Na2WF6 in Immm
functional: ML-r²SCAN shifted to the HSE06 gap
Abbe number: 53

La3Sn5Ir in P4_122, No. 91
functional: ML-DFT (r2SCAN)
elastic constant (C44): 30 GPa

Sr2Y2Ge3Se8 in Cmc2_1, No. 36
functional: ML-r²SCAN+rVV10 and r²SCAN
strongest infrared line: 145 cm-1

NiAlF6 in R-3
functional: ML-r²SCAN+U
isochoric specific heat at 298 K: 0.79 J/(g K)

ThMgSbAg in P4/nmm, No. 129
functional: ML-DFT (r2SCAN)
magnetic moment: 0.00 μB per atom

La2ScPd2 in P4/mbm, No. 127
functional: ML-DFT (r2SCAN)
reflectance (633 nm): 56 %

BaAg2GeSeS3 in P1, No. 1
functional: ML-r²SCAN+rVV10 shifted to the HSE06 gap
efficiency of an ideal solar cell 0.5 μm thick by direct absorption: 7 %

TiNb3Al23V6 in P1
functional: ML-DFT (r2SCAN)
spin polarisation of current: -11 %

TaNbN2O2 in R-3, No. 148
functional: ML-DFT (r2SCAN)
gap slope with pressure: 5 meV/GPa

melt-quenched amorphous As–Te–Se (20 at.% As, 7 at.% Te and 73 at.% Se)
functional: ML-r²SCAN+rVV10
remark: a learned potential made the glass
mean coordination: 2

Sr8PdRu3Pt4O24 in P2_1/c, No. 14
functional: ML-DFT (r2SCAN)
electron polaron binding: 76 meV

Sr4CaP3 in I4/mcm, No. 140
functional: ML-DFT (r2SCAN)
states at the Fermi level: 0.063 per eV per atom

Ca2ZnFe2Co3Si2N in R3m
functional: ML-DFT (r2SCAN)
elastic constant (C12): 68 GPa

Mg5Ti2Zn3In5Ga in Cmmm
functional: ML-DFT (r2SCAN)
lowest plasma frequency: 2.5 eV

Ta5PdRu5Pt in P-62m, No. 189
functional: ML-DFT (r2SCAN)
interband ε2 (1 eV): 36

Rb3PbBr5 in P4_1, No. 76
functional: ML-r²SCAN+rVV10 shifted to the HSE06 gap
birefringence at long wavelengths: 0.013

Zr3Co2IrGa3 in P-62m, No. 189
functional: ML-DFT (r2SCAN)
resistivity times mean free path along best axis: 14 ×10⁻¹⁶ Ω m²

USb2Sn in Fm-3m, No. 225
functional: ML-DFT (r2SCAN)
states at Fermi level: 0.6 per eV per atom

RbBiOSe in P4/nmm
functional: ML-r²SCAN shifted to the HSE06 gap + spin-orbit coupling
refractive index at 589 nm: 3.3

C14H10O4N2 in P-1, No. 2
functional: ML-r²SCAN+rVV10 shifted to the HSE06 gap
direct absorption at 589 nm: 0 per μm

Y4MgTe5 in I4/m, No. 87
functional: ML-r²SCAN+rVV10
density: 5.9 g/cm³

CsSrB3O6 in P321, No. 150
functional: ML-DFT (r2SCAN)
r2SCAN gap without the coupling: 4.8 eV

Rb6CaBr8(01-12) surface in R-3, No. 148, from the bulk band edges
functional: ML-r²SCAN+rVV10
electron affinity: 1.3 eV

amorphous Al80W20 oxide
functional: ML-r²SCAN with HSE06's shift
remark: a learned potential made the glass; this method failed a lab check
refractive index at 633 nm: 1.78